formula & space group & functional & result \\
\hline
Ag2HfTiO5 & P1 & ML-r2SCAN, quasi-harmonic to first order & mean linear thermal expansion at 300 K by r2SCAN 7.4 10⁻⁶/K \\
ZnGeO$_{2}$ & C2/m & ML-DFT (r2SCAN) & mean linear thermal expansion at 300 K 14.1 ppm/K \\
Sn$_{2}$HfO$_{6}$ & Pnnm & ML-r2SCAN, quasi-harmonic to first order & mean linear thermal expansion at 300 K by r2SCAN 3.4 10⁻⁶/K \\
NaLi$_{15}$O$_{8}$ & R3m & ML-r2SCAN, quasi-harmonic to first order & mean linear thermal expansion at 300 K by r2SCAN 20.8 10⁻⁶/K \\